Estimates for ideal, clean interfaces

formula & functional & remark & work of separation [J/m²] \\
\hline
Pm$\bar{3}$m potassium zinc fluoride (110) with a P$\bar{6}$m2 tungsten carbide (10$\bar{1}$0) overlayer & estimated r²SCAN+rVV10 & this method failed a lab check: work of separation & 0.74 \\